These calculated values have been blurred a little, so none is exact

With approximate HSE06, we obtain for Al on Hf's site next to La on Hf's site in monoclinic HfO2 [P21/c] a binding energy (attraction positive) for Al_Hf(-1) + La_Hf(-1) → Al_Hf–La_Hf(-2) of 0.26 eV.
With approximate HSE06, we obtain for the C vacancy beside Al substituting for Si in 4H-SiC [P63mc] an energy lowering upon pairing, Al_Si(-1) + v_C(+1) → Al_Si–v_C(0) of 1.15 eV.